Machine-learning estimates, not calculations

Calculations on Ag(001) on O-ended PdCoO2(0001) (delafossite structure) with ML-predicted r2SCAN+rVV10 (remark: this method has passed no lab check, and failed one on pairs that react) yield an ideal work of separation of 2.6 J m⁻².
Calculations on P63/mcm Zr5Al3C(10-10) on R-3m Ba3V2O8(01-12) with ML-predicted r2SCAN+rVV10 (remark: this method failed a lab check: work of separation) yield an ideal work of separation of 1 J m⁻².
With ML-predicted r2SCAN+rVV10, we obtain for Fm-3m TiN(100) deposited on Fm-3m PbTe(100) (remark: this method failed a lab check: work of separation) an ideal work of separation of 0.6 J m⁻².
Calculations on Pm-3m ScPt(110) deposited on Fm-3m Al(100) with ML-predicted r2SCAN+rVV10 yield an ideal work of separation of 2.9 J m⁻².
With ML-predicted r2SCAN+rVV10, we obtain for Zr(0001) deposited on Zr-ended orthorhombic perovskite-structured CaZrO3(010) (remark: this method failed a lab check: a work of adhesion's change between two substrates) an ideal work of separation of 2.1 J m⁻².
With ML-predicted r2SCAN+rVV10, we obtain for P6_3/mmc Ti2AlC(0001) deposited on Pm-3m LaCd(100) an ideal work of separation of 2.8 J m⁻².
Calculations on Fm-3m TaN(100) on Pm-3m TiRu(111) with ML-predicted r2SCAN+rVV10 yield an ideal work of separation of 3.6 J m⁻².
With ML-predicted r2SCAN+rVV10, we obtain for Fm-3m Rb2Te(111) deposited on P-3m1 MgCl2(0001) an ideal work of separation of 0.2 J m⁻².
Calculations on I4/mmm HfH2(112) deposited on Fm-3m NaI(100) with ML-predicted r2SCAN+rVV10 (remark: this method failed a lab check: work of separation) yield an ideal work of separation of 0.5 J m⁻².
With ML-predicted r2SCAN+rVV10, we obtain for Cmcm ZrGe2(001) on P-6m2 GaSe(0001) (remark: this method failed a lab check: work of separation) an ideal work of separation of 0.4 J m⁻².
With ML-predicted r2SCAN+rVV10, we obtain for P6_3/mmc Nb2AlC(10-10) deposited on Im-3m Nb(100) an ideal work of separation of 3.2 J m⁻².
Calculations on Ag(001) deposited on molybdenum disilicide-structured WSi2(110) with ML-predicted r2SCAN+rVV10 (remark: this method has passed no lab check, and failed one on pairs that react) yield an ideal work of separation of 2.3 J m⁻².